ML-HSE06+SOC predicts that the AlSb/Al<sub>x</sub>Ga<sub>1−x</sub>As (x = 0.5) heterojunction grown on GaSb(001) (remark: this method failed a lab check) has a hole barrier from the first layer into the second of 0.12 eV.

ML-HSE06+SOC gives the GaAs/Si<sub>1−x</sub>Ge<sub>x</sub> (x = 0.09375) heterojunction grown on GaAs<sub>0.75</sub>P<sub>0.25</sub>(001) (remark: this method failed a lab check) a hole barrier from the first layer into the second of 0.13 eV.

ML-HSE06+SOC predicts that the AlAs<sub>1−x</sub>Sb<sub>x</sub> (x = 0.375)/InAs heterojunction grown on InP(001) (remark: this method failed a lab check) has a hole barrier from the first layer into the second of -0.21 eV.

ML-HSE06+SOC gives In0.125Ga0.875Sb/In0.875Al0.125As on GaSb(001) (remark: this method failed a lab check) a hole barrier from the first layer into the second of 0.65 eV.

ML-HSE06+SOC gives Al0.875Ga0.125P0.125Sb0.875/InAs on GaSb(001) (remark: this method failed a lab check) a hole barrier from the first layer into the second of 0.18 eV.

ML-HSE06+SOC gives the In<sub>0.5</sub>Al<sub>0.25</sub>Ga<sub>0.25</sub>As/In<sub>0.25</sub>Al<sub>0.75</sub>As<sub>0.25</sub>Sb<sub>0.75</sub> heterojunction grown on GaSb(110) (remark: this method failed a lab check) a hole barrier from the first layer into the second of -0.21 eV.

ML-HSE06+SOC gives the Ge/In<sub>0.125</sub>Al<sub>0.25</sub>Ga<sub>0.625</sub>As<sub>0.0625</sub>P<sub>0.0625</sub>Sb<sub>0.875</sub> heterojunction grown on InP(001) (remark: this method failed a lab check) a hole barrier from the first layer into the second of 0.04 eV.

ML-HSE06+SOC predicts that the Si<sub>1−x</sub>Ge<sub>x</sub> (x = 0.875)/Si<sub>1−x</sub>Sn<sub>x</sub> (x = 0.125) heterojunction grown on Si<sub>0.5</sub>Ge<sub>0.5</sub>(001) (remark: this method failed a lab check) has a hole barrier from the first layer into the second of 0.43 eV.

ML-HSE06+SOC predicts that the In<sub>0.3125</sub>Ga<sub>0.6875</sub>As<sub>0.125</sub>Sb<sub>0.875</sub>/Al<sub>x</sub>Ga<sub>1−x</sub>Sb (x = 0.25) heterojunction grown on InAs(110) (remark: this method failed a lab check) has a hole barrier from the first layer into the second of 0.14 eV.

ML-HSE06+SOC predicts that the Zn<sub>0.375</sub>Cd<sub>0.375</sub>Mg<sub>0.25</sub>Se/In<sub>x</sub>Ga<sub>1−x</sub>Sb (x = 0.1875) heterojunction grown on GaSb(001) (remark: this method failed a lab check) has a hole barrier from the first layer into the second of -1.61 eV.

ML-HSE06+SOC gives the GaAs<sub>1−x</sub>P<sub>x</sub> (x = 0.6875)/In<sub>x</sub>Ga<sub>1−x</sub>P (x = 0.25) heterojunction grown on GaAs(001) (remark: this method failed a lab check) a hole barrier from the first layer into the second of 0.20 eV.

ML-HSE06+SOC gives the In<sub>x</sub>Ga<sub>1−x</sub>As (x = 0.375)/AlAs heterojunction grown on AlAs<sub>0.875</sub>P<sub>0.125</sub>(001) (remark: this method failed a lab check) a hole barrier from the first layer into the second of 0.74 eV.

ML-HSE06+SOC gives the In<sub>x</sub>Al<sub>1−x</sub>P (x = 0.625)/In<sub>0.8125</sub>Ga<sub>0.1875</sub>As<sub>0.0625</sub>P<sub>0.9375</sub> heterojunction grown on InP(110) (remark: this method failed a lab check) a hole barrier from the first layer into the second of -0.14 eV.

ML-HSE06+SOC gives the GaSb/In<sub>0.125</sub>Al<sub>0.5625</sub>Ga<sub>0.3125</sub>As<sub>0.3125</sub>Sb<sub>0.6875</sub> heterojunction grown on GaSb(001) (remark: this method failed a lab check) a hole barrier from the first layer into the second of 0.36 eV.

ML-HSE06+SOC predicts that the GaP<sub>1−x</sub>Sb<sub>x</sub> (x = 0.8125)/Al<sub>0.4375</sub>Ga<sub>0.5625</sub>As<sub>0.5</sub>P<sub>0.5</sub> heterojunction grown on In<sub>0.25</sub>Al<sub>0.75</sub>P(001) (remark: this method failed a lab check) has a hole barrier from the first layer into the second of 1.48 eV.

ML-HSE06+SOC predicts that the In<sub>x</sub>Al<sub>1−x</sub>As (x = 0.375)/Zn<sub>x</sub>Mg<sub>1−x</sub>Se (x = 0.75) heterojunction grown on Zn<sub>0.75</sub>Cd<sub>0.25</sub>Se(001) (remark: this method failed a lab check) has a hole barrier from the first layer into the second of 0.90 eV.